Within ML-r2SCAN, Ca6Cu8Si15Pt4 (P-1) is found to have an unscreened Drude plasma energy of 3.13 eV.

Within ML-PBEsol, CoSi8Zn7 (P-1) is found to have a net spin moment of 0.000 μB/atom.

NpO6Sb2 (C2/m) (absolute temperature 300 K) was studied in ML-r2SCAN, where its median mean free path of heat-carrying phonons equals 28.6 nm.

La4NiOSe6 (P63mc) was studied in ML-r2SCAN, where its phonon free energy Fph(50 K) equals 24.6 meV/atom.